Estimates for ideal, clean interfaces

Pt3Sn(111) on BaF2(111) (fluorite structure) by ML-r2SCAN+rVV10 (remark: this method failed a lab check: a work of adhesion's change between two substrates) -> W_sep 0.51 J m⁻²
Ba2MgWO6 (111) with a Ni2In3 (0001) overlayer by ML-r2SCAN+rVV10 (remark: this method failed a lab check: work of separation) -> W_sep 0.97 J m⁻²
YScO3 (100) with a Cu3NbS4 (110) overlayer by ML-r2SCAN+rVV10 -> W_sep 1.12 J m⁻²
CoAl (110)/Hf-terminated orthorhombic perovskite-structured SrHfO3 (101) by ML-r2SCAN+rVV10 (remark: this method failed a lab check: a work of adhesion's change between two substrates) -> W_sep 1.72 J m⁻²
Cr(110) on Mo-ended SrMoO3(001) (cubic perovskite structure) by ML-r2SCAN+rVV10 (remark: this method has passed no lab check, and failed one on pairs that react) -> W_sep 2.94 J m⁻²
tetragonal MoO2 (101) with a Pt3Si (110) overlayer by ML-r2SCAN+rVV10 -> W_sep 2.42 J m⁻²
YVO4 (100) with an Ag3PS4 (100) overlayer by ML-r2SCAN+rVV10 -> W_sep 0.59 J m⁻²
I4/m Ba2CaWO6(101) on P-3m1 TiS2(0001) by ML-r2SCAN+rVV10 -> W_sep 0.6 J m⁻²
Ti3InN (100) with a Cr2AlC (0001) overlayer by ML-r2SCAN+rVV10 -> W_sep 4.41 J m⁻²
Mn2Au (001) with a Pd3S (110) overlayer by ML-r2SCAN+rVV10 -> W_sep 3.38 J m⁻²
RbLaS2 (10-14) with a WN (10-10) overlayer by ML-r2SCAN+rVV10 (remark: this method failed a lab check: work of separation) -> W_sep 0.79 J m⁻²
NbIr (101) with a Mo5Si3 (110) overlayer by ML-r2SCAN+rVV10 -> W_sep 4.45 J m⁻²
ZrB2 (0001) with a TbZn (111) overlayer by ML-r2SCAN+rVV10 -> W_sep 3.9 J m⁻²
I41md NbAs(001) on P63/mmc Re(10-11) by ML-r2SCAN+rVV10 -> W_sep 5.11 J m⁻²
6H SiC (0001)A with a hexagonal GaN (0001)A overlayer by ML-r2SCAN+rVV10 -> W_sep 4.28 J m⁻²
P63/mmc AuSn(10-10) on Pnma GeS(100) by ML-r2SCAN+rVV10 (remark: this method failed a lab check: work of separation) -> W_sep 0.48 J m⁻²